orthorhombic CaCo2Ga4Y (space group Amm2) was studied in ML-DFT-r2SCAN, where its small-sphere absorption in water over the 700–1350 nm range equals 5.93 μm²/μm³.

Within ML-DFT-r2SCAN, monoclinic Ga4Sc3Zn2 (space group C2/m) is found to have a small-sphere absorption in water over the 700–1350 nm range of 6.02 μm²/μm³.

Within ML-DFT-r2SCAN, ScNiAs2 (space group Fmm2) is found to have a small-sphere absorption in water over the 700–1350 nm range of 5.49 μm²/μm³.

Within ML-DFT-r2SCAN, cubic Al7Li8Si8Ti (space group Pm-3m) is found to have a small-sphere absorption in water over the 700–1350 nm range of 4.58 μm²/μm³.

Within ML-DFT-r2SCAN, orthorhombic Ag2FeSn2 (space group Cmc2_1) is found to have a small-sphere absorption in water over the 700–1350 nm range of 3.44 μm²/μm³.

Within ML-DFT-r2SCAN, hexagonal Al13Ca2Ni2Sc4 (space group P6_3/mmc) is found to have a small-sphere absorption in water over the 700–1350 nm range of 4.61 μm²/μm³.

tetragonal Au2Ba3In7 (space group I4/mmm) was studied in ML-DFT-r2SCAN, where its small-sphere absorption in water over the 700–1350 nm range equals 4.51 μm²/μm³.

orthorhombic Be3Ca2Sr3 (space group Cmcm) was studied in ML-DFT-r2SCAN, where its small-sphere absorption in water over the 700–1350 nm range equals 6.96 μm²/μm³.

tetragonal Co3I2In4Pd (space group P-4m2) was studied in ML-DFT-r2SCAN, where its small-sphere absorption in water over the 700–1350 nm range equals 4.73 μm²/μm³.

Within ML-DFT-r2SCAN, tetragonal Mn3Mo2Ta2V (space group P4/mmm) is found to have a small-sphere absorption in water over the 700–1350 nm range of 3.40 μm²/μm³.

Zr2GeN (space group R-3m) was studied in ML-DFT-r2SCAN, where its small-sphere absorption in water over the 700–1350 nm range equals 5.24 μm²/μm³.

BaCaPt2Al2 (space group I4mm) was studied in ML-DFT-r2SCAN, where its small-sphere absorption in water over the 700–1350 nm range equals 5.42 μm²/μm³.